Estimates for ideal, clean interfaces

ML-r²SCAN+rVV10 predicts that the Pb (111)–TiO$_2$ (100) (rutile structure) interface (remark: this method failed a lab check: a work of adhesion's change between two substrates) has a work of separation of 0.47 J/m².

ML-r²SCAN+rVV10 predicts that the Na (110)–YB$_6$ (111) (calcium hexaboride structure) interface (remark: this method has passed no lab check, and failed one on pairs that react) has a work of separation of 0.86 J/m².

ML-r²SCAN+rVV10 predicts that NbTe$_4$ (100) (P4/mcc) deposited on Pt$_5$Se$_4$ (001) (P2$_1$/c) has a work of separation of 0.73 J/m².

ML-r²SCAN+rVV10 gives the Pt$_3$Sn (111)–PbF$_2$ (110) (fluorite structure) interface (remark: this method failed a lab check: a work of adhesion's change between two substrates) a work of separation of 0.62 J/m².

ML-r²SCAN+rVV10 gives TaAs$_2$ (20$\bar{1}$) (C2/m) deposited on LaN (100) (Fm$\bar{3}$m) (remark: this method failed a lab check: work of separation) a work of separation of 1.28 J/m².

ML-r²SCAN+rVV10 gives Y$_5$Ge$_3$ (0001) (P6$_3$/mcm) deposited on PdTe$_2$ (0001) (P$\bar{3}$m1) a work of separation of 2.6 J/m².

ML-r²SCAN+rVV10 predicts that TiSi$_2$ (021) (Cmcm) deposited on LaRh (111) (Cmcm) has a work of separation of 2.77 J/m².

ML-r²SCAN+rVV10 predicts that P63/mmc Zr(10-11) on Fm-3m NaCl(110) (remark: this method failed a lab check: work of separation) has a work of separation of 0.79 J/m².

ML-r²SCAN+rVV10 gives I-42d MgGeP2(001) on Fm-3m YN(100) a work of separation of 1.44 J/m².

ML-r²SCAN+rVV10 gives Ag(111) on LaPO4(001) (monazite structure) (remark: this method failed a lab check: a work of adhesion's change between two substrates) a work of separation of 0.59 J/m².

ML-r²SCAN+rVV10 predicts that WC (11$\bar{2}$0) (P$\bar{6}$m2) deposited on IrO$_2$ (100) (P4$_2$/mnm) has a work of separation of 3.87 J/m².

ML-r²SCAN+rVV10 predicts that the Ce (001)–LaOCl (001) (matlockite structure) interface (remark: this method failed a lab check: a work of adhesion's change between two substrates) has a work of separation of 0.77 J/m².

ML-r²SCAN+rVV10 gives the Re (0001)–LiGaO$_2$ (100) (β-NaFeO2 structure) interface (remark: this method failed a lab check: a work of adhesion's change between two substrates) a work of separation of 1.97 J/m².

ML-r²SCAN+rVV10 gives Sr$_4$P$_2$O (101) (I4/mmm) deposited on KCl (100) (Fm$\bar{3}$m) a work of separation of 0.47 J/m².

ML-r²SCAN+rVV10 predicts that RuAl (100) (Pm$\bar{3}$m) deposited on Ag$_2$SO$_4$ (001) (Fddd) (remark: this method failed a lab check: work of separation) has a work of separation of 2.21 J/m².

ML-r²SCAN+rVV10 gives Mo$_2$N (001) (I4$_1$/amd) deposited on HfC (100) (Fm$\bar{3}$m) a work of separation of 2.37 J/m².